Surrogate-model predictions

1. P-3m1 MgCl2(0001) on C2/c Ta2O5(100): ML-r²SCAN+rVV10 W_sep 0.24 J m-2
2. Pm-3m CoAl(100) on Fm-3m NaBr(100): ML-r²SCAN+rVV10 (remark: this method failed a lab check: work of separation) W_sep 0.99 J m-2
3. Cu3Au(111) on top of ZrSiO4(101): ML-r²SCAN+rVV10 (remark: this method failed a lab check: a work of adhesion's change between two substrates) W_sep 1.05 J m-2
4. Pnma Ni2Si(001) on Fm-3m Cs2ZrCl6(100): ML-r²SCAN+rVV10 (remark: this method failed a lab check: work of separation) W_sep 0.35 J m-2
5. I41md TaP(103) on Fm-3m CoSi2(110): ML-r²SCAN+rVV10 W_sep 2.6 J m-2
6. R-3m MoB2(10-14) on Cmcm SnSe(010): ML-r²SCAN+rVV10 (remark: this method failed a lab check: work of separation) W_sep 1.03 J m-2
7. I4/mmm TaNi2(001) on F-43m SiC(110): ML-r²SCAN+rVV10 (remark: this method failed a lab check: work of separation) W_sep 3.76 J m-2
8. Na(110) on top of LiGaO2(100): ML-r²SCAN+rVV10 (remark: this method failed a lab check: a work of adhesion's change between two substrates) W_sep 1.47 J m-2
9. Cu(111) on Ti-ended Ti3SiC2(0001) (312 MAX structure): ML-r²SCAN+rVV10 (remark: this method has passed no lab check, and failed one on pairs that react) W_sep 4.14 J m-2
10. Pm-3m TiRu(110) on Fm-3m HfO2(110): ML-r²SCAN+rVV10 (remark: this method failed a lab check: work of separation) W_sep 2.39 J m-2
11. P6_3/mmc WSe2(0001) on R-3m RbLaS2(10-14): ML-r²SCAN+rVV10 W_sep 0.34 J m-2
12. P-3m1 SiTe2(01-11) on Cmce LaOS(110): ML-r²SCAN+rVV10 (remark: this method failed a lab check: work of separation) W_sep 0.54 J m-2
13. Pnma Sr3SiO(100) on Fm-3m HfO2(110): ML-r²SCAN+rVV10 W_sep 1.09 J m-2
14. Pm-3m Sc3InN(110) on I41/amd ZrSiO4(100): ML-r²SCAN+rVV10 (remark: this method failed a lab check: work of separation) W_sep 1.52 J m-2
15. Fm-3m Ir(110) on Pnma SrRuO3(010): ML-r²SCAN+rVV10 W_sep 3.7 J m-2
16. Pm-3m ZrIr3(111) on P42/mnm MoO2(100): ML-r²SCAN+rVV10 W_sep 2.7 J m-2
17. Pm-3m ScRh3(110) on P4/mbm Nb3Si2(110): ML-r²SCAN+rVV10 W_sep 5.64 J m-2
18. Im-3m Cs(110) on Cmcm YSi(010): ML-r²SCAN+rVV10 W_sep 0.38 J m-2
19. Im-3m Nb(110) on P4mm PbTiO3(100): ML-r²SCAN+rVV10 (remark: this method failed a lab check: work of separation) W_sep 2.51 J m-2
20. P3_221 SiO2(10-10) on Pnnm FeP2(001): ML-r²SCAN+rVV10 W_sep 2.77 J m-2
21. P6_3/mcm Zr5Al3C(0001) on Fm-3m AcH2(111): ML-r²SCAN+rVV10 W_sep 1.79 J m-2
22. Pbcn V2C(111) on P2/c InNbO4(11-1): ML-r²SCAN+rVV10 (remark: this method failed a lab check: work of separation) W_sep 2.9 J m-2
23. R-3m MoB2(01-12) on I4/mmm Ba2SnO4(001): ML-r²SCAN+rVV10 (remark: this method failed a lab check: work of separation) W_sep 1.12 J m-2
24. P6_3/mmc Dy(0001) on P6_3/mmc MnTe(0001): ML-r²SCAN+rVV10 (remark: this method failed a lab check: work of separation) W_sep 1.75 J m-2
25. Pnma Ir2Si(001) on Cmcm TaB(001): ML-r²SCAN+rVV10 W_sep 5.08 J m-2
26. P21/c LaTaO4(001) on I-42d CaGeN2(110): ML-r²SCAN+rVV10 W_sep 1.31 J m-2
27. Ru(0001) on top of Na2O(111): ML-r²SCAN+rVV10 (remark: this method failed a lab check: a work of adhesion's change between two substrates) W_sep 0.76 J m-2
28. Pm-3m YPt3(110) on Cmcm TaB(010): ML-r²SCAN+rVV10 W_sep 5.3 J m-2
29. Pm-3m K3OI(110) on P6_3mc CdSe(11-20): ML-r²SCAN+rVV10 W_sep 0.27 J m-2
30. Fm-3m Cs2SnCl6(111) on P-3m1 CaCd2As2(0001): ML-r²SCAN+rVV10 W_sep 0.34 J m-2
31. Fm-3m LiCl(100) on F-43m ScNiSb(110): ML-r²SCAN+rVV10 W_sep 0.5 J m-2
32. Pm-3m CoAl(110) on P4/mmm MnPt(001): ML-r²SCAN+rVV10 W_sep 4.14 J m-2